# ML estimates for real and hypothetical materials

We ran ML-HSE06 on glassy Sb0.53Se0.47 (remark: a learned potential made the glass) and found that its estimated energy gap excluding band tails is 1.5 eV.

We ran ML-r2SCAN on tetragonal Rh2PtFe3Al3S12 (P4mm) (remark: without LO-TO splitting) and found that its highest optical phonon frequency at Γ is 459 1/cm.

When glassy La0.82Si0.12Al0.06O1.56 is calculated with ML-r2SCAN+rVV10 (remark: a learned potential made the glass), the density ρ is 5.8 g/cm^3.

We ran ML-r2SCAN on the orthorhombic ZrTb2S5 (121) surface (Pnma) and found that its γ_surf is 0.7 J/m².

When In0.6875Ga0.3125As/InAs0.25P0.75 on Zn0.625Cd0.375Se(001) is calculated with ML-HSE06 + SOC (remark: this method failed a lab check), the CBO (second layer − the first layer) is 0.3 eV.

When non-crystalline Ni0.65Zr0.31Ta0.04 is calculated with ML-r2SCAN (remark: a learned potential made the glass), the formation energy per atom is -0.3 eV per atom.

When Na6Nb6Th15N28 (P-3) is calculated with ML-r2SCAN, the modulus of rigidity (G) is 62 GPa.

We ran ML-r2SCAN with HSE06 band edges on Sn on S's site in B2SO6 (I4/m) (in the growth that favours it most) (remark: further charges may be stable) and found that its formation energy (E_F = E_g/2) is 2.9 eV.

When the InAs (110)/Mg2Er interface is calculated with ML-r2SCAN with HSE06 band edges (remark: this method failed a lab check; 4f levels left out), the Φ_Bn is -0.6 eV.

We ran ML-r2SCAN+rVV10 with HSE06 band edges on monolayer WS2 on Mo(100) (remark: this method failed a lab check) and found that its Φ_Bn is 0.7 eV.

When non-crystalline W0.46B0.33Ni0.21 is calculated with ML-r2SCAN (remark: a learned potential made the glass; the modulus is about 15% above a fully relaxed glass's), the Young's modulus (Y) is 263 GPa.

We ran ML-r2SCAN, quasi-harmonic to first order on triclinic In2Mg2Te4S (P-1) and found that its mean linear thermal expansion coefficient at 300 K from r2SCAN is 13 ppm/°C.

We ran ML-r2SCAN+rVV10 with HSE06 band edges on PrCd (100) deposited on cubic LaAlO3 (100), coincidence cell 2 (remark: this method failed a lab check; 4f levels left out) and found that its Φ_Bn is 0.4 eV.

We ran ML-r2SCAN+rVV10 with HSE06 band edges on HfN (100) deposited on Sr2SnS4 (010) (remark: this method failed a lab check) and found that its Φ_Bn is 0.6 eV.

We ran ML-r2SCAN on tetragonal Sc3Sb3Ir24RhW5 (P4/mmm) and found that its modulus of rigidity (G) is 152 GPa.

We ran ML-HSE06 on monoclinic Nb3P4 (C2) and found that its estimated electronic band gap is 0.0 eV.

When AuIn on amorphous SiO2 is calculated with ML-r2SCAN (remark: a learned potential made the glass), the rigid work of separation is 0.1 J/m².

When Te incorporated on the Sb sublattice (Te_Sb) in orthorhombic CuSbSe2 (Pnma) is calculated with ML-r2SCAN+rVV10 with HSE06 band edges (remark: further charges may be stable), the acceptor ionization energy (-/0) is 0.6 eV.

When hexagonal Li2GeO3 (P63/mmc) is calculated with ML-r2SCAN, the ΔH_f is -2.0 eV per atom.

We ran ML-r2SCAN+U on Ba3Ta2FeP3O15 (C2) and found that its electron effective mass is 8 m_0.

When Ca and Mg on each other's sites in Ca2MgB6O12 (R-3) (charge: 0) is calculated with ML-r2SCAN, the close anti-site pair energy is 0.9 eV.

We ran ML-r2SCAN on tetragonal VAl3Co12 (P4/mmm) and found that its ΔH_f is -0.2 eV per atom.

We ran ML-r2SCAN on monoclinic Nd5Ta4Si6Ru10 (Pc) and found that its modulus of rigidity (G) is 80 GPa.

We ran ML-r2SCAN with hybrid band edges on amorphous Y0.9Sc0.1O1.5 on GaN (remark: a learned potential made the glass; this method failed a lab check) and found that its conduction-edge offset (insulator relative to the semiconductor) is 1.4 eV.

We ran ML-r2SCAN on the (110) surface of ScPdAl2 (Cmcm) and found that its WF is 3.6 eV.

We ran ML-r2SCAN+rVV10 on orthorhombic GeSb3S6 (Cmc21) and found that its estimated electronic band gap is 0.0 eV.

When Fe(110) on TaSi2(0001) (C40 structure) is calculated with ML-r2SCAN+rVV10 (remark: this method failed a lab check), the work of separation is 4.8 J/m².

When I41/amd HfSiO4(101) on Fm-3m GeTe(110) is calculated with ML-r2SCAN+rVV10 with HSE06 band edges, the VBO (film − the substrate) is -3.5 eV.

We ran ML-r2SCAN+D4 on orthorhombic ordered Hg0.5Zn0.5Te (Pmn21) and found that its estimated electronic band gap is 0.4 eV.

When CsBr (110) deposited on InSb (110) is calculated with ML-r2SCAN+rVV10 with HSE06 band edges, the VBO (film − the substrate) is -2.8 eV.

We ran ML-r2SCAN on the orthorhombic Zr7SiO16 (310) surface (Cmcm) (from the bulk band edges) and found that its E_vac − E_VBM is 7.3 eV.

We ran ML-r2SCAN with hybrid band edges on amorphous Zr0.6Ca0.4O1.6 on GaN (remark: a learned potential made the glass; this method failed a lab check) and found that its conduction-edge offset (insulator relative to the semiconductor) is 1.7 eV.